ML estimates for possibly hypothetical materials (not simulated directly):

Calculations on F-43m ZnSe(110) on Pa-3 PtP2(110) with ML-r²SCAN+rVV10 (remark: this method failed a lab check) yield a work per unit area to separate the interface into two free surfaces of 1.2 J m-2. With ML-DFT (r2SCAN), we obtain for La8Tm3Sb4 (space group Fm-3m) a bulk elastic modulus of 49 GPa. Calculations on Sr16Ge16O47S (space group I4/mmm) with ML-hybrid DFT (HSE06) yield a predicted band gap of 1.4 eV. Calculations on a neutral Tc vacancy defect in TcMo2 (space group P4_2/mmc) (Tc-rich growth conditions) with ML-r²SCAN+rVV10 yield an E_form of 2.8 eV. With ML-r²SCAN+rVV10, we obtain for the Co(0001)/antimonene monolayer contact an unrelaxed work of adhesion of 1.5 J m-2. Calculations on Pna21 CdP2(010) on P42/mnm MgF2(100) with ML-r²SCAN+rVV10 with HSE06 band edges yield a valence band offset E_v(CdP2) − E_v(MgF2) of 6.3 eV. With ML-DFT (r2SCAN), we obtain for In2MgBa2 (space group C2/m) an E_f of -0.4 eV/atom. With ML-HSE06 + spin-orbit coupling, we obtain for the junction between In0.8125Al0.1875As0.1875P0.8125 and Cd0.8125Mg0.1875S, pseudomorphic on AlP(001) (remark: this method failed a lab check) a conduction band offset E_c(Cd0.8125Mg0.1875S) − E_c(In0.8125Al0.1875As0.1875P0.8125) of -0.4 eV. With ML-DFT (r2SCAN), we obtain for the (10-11) WCa3O6 surface (space group R3) a surface energy per unit area of 1.1 J m-2. Calculations on AlInMgSe4 (space group I-4) with ML-r²SCAN and r²SCAN+rVV10 yield an electronic part of the relative permittivity (ε_el) of 5.5. With ML-r²SCAN with HSE06's shift, we obtain for amorphous HfO2-ZrO2-SiO2 (molar ratio 67:29:4) (remark: a learned potential made the glass; this method failed a lab check) a predicted Tauc bandgap E_g of 5.3 eV. Calculations on GdNbO4 (space group C2/c) with ML-DFT (r2SCAN) yield a mean linear CTE at 300 K of 10 10⁻⁶/K. With ML-DFT (r2SCAN), we obtain for Co4Cr3HfSi12 (space group P-6m2) a shear modulus μ of 123 GPa. Calculations on the (100) surface of NiPt8Au2 (space group C2/m) with ML-DFT (r2SCAN) yield a work function Φ of 5.4 eV. Calculations on a stack with a mixed oxide of thorium (75%) and lanthanum (25%) between amorphous SiO2 and amorphous HfO2 with ML-DFT (r2SCAN) (remark: a learned potential made the glass; this method failed a lab check; the HfO2 is largely crystalline) yield a ΔV_th of -0.46 V. With ML-r²SCAN+rVV10, we obtain for GaMg6Si2 (space group R-3m) a shear modulus μ of 36 GPa. With ML-DFT (r2SCAN), we obtain for a neutral Ba vacancy defect in Nb7BaO9 (space group P4/mmm) (Ba-rich growth conditions) an E_form of 4.1 eV. Calculations on CaNi4In8 (space group I4/mmm) with ML-DFT (r2SCAN) yield a Drude plasma energy ħΩ_p of 4.3 eV. With ML-DFT (r2SCAN), we obtain for NiP4O11 (space group P2_1/c) an effective mass of a hole (m*_h) of 15 m_0. With ML-r²SCAN+rVV10, we obtain for amorphous Ca31Sb23Zn23Sn23 oxide (remark: a learned potential made the glass) a density of 5.3 g/cm^3. Calculations on La2SeO8Cr (space group I-4m2) with ML-DFT (r2SCAN) yield an average electron effective mass of 5 m_0. Calculations on Li on Cd's site in MgCdTeSe (space group R3m) with ML-r²SCAN+rVV10 with HSE06 band edges (remark: further charges may be stable) yield a (−/0) level relative to the valence band maximum of 0.1 eV. Calculations on Ca3SeS2 (space group Immm) with ML-DFT (r2SCAN) yield an effective mass of a hole (m*_h) of 0.8 m_0. With ML-DFT (r2SCAN), we obtain for amorphous B30Si31H20C19 at 2.239 g/cm³ (remark: a learned potential made the glass) a low-frequency dielectric constant of 14. With ML-DFT (r2SCAN), we obtain for Y3TiV8Pd4N4 (space group P4/mmm) a bulk elastic modulus of 163 GPa. With ML-DFT (r2SCAN), we obtain for the (301) ordered Hf0.5Zr0.5Ir9Rh surface (space group I4/mmm) a ΔE_F* (r2SCAN) of -0.8 eV. Calculations on a largely disordered RuTa gate on Al2O3 with ML-DFT (r2SCAN) (remark: a learned potential made the glass) yield an unrelaxed W_sep of 3.4 J m-2. With ML-DFT (r2SCAN), we obtain for GaIr5 (space group Cmmm) a predicted band gap of 0.0 eV. Calculations on VZn3 on top of 3C-SiC(001) with ML-DFT (r2SCAN) yield an interfacial energy γ of 2.0 J m-2. Calculations on amorphous SiO2/HfO2 with an oxide layer of Gd, at 3.6×10¹⁴ cations/cm² with ML-DFT (r2SCAN) (remark: a learned potential made the glass; this method failed a lab check; the HfO2 is largely crystalline) yield a ΔV_th of -0.45 V. With ML-HSE06 + spin-orbit coupling, we obtain for the junction between InAs0.125P0.875 and In0.8125Ga0.1875As0.75P0.25, pseudomorphic on GaSb(001) (remark: this method failed a lab check) a conduction band offset E_c(In0.8125Ga0.1875As0.75P0.25) − E_c(InAs0.125P0.875) of -0.3 eV. Calculations on amorphous Zn0.6Be0.4O1.37N0.15 on GaN with ML-r²SCAN with hybrid band edges (remark: a learned potential made the glass; this method failed a lab check) yield a CBO (barrier for electrons) of 0.9 eV.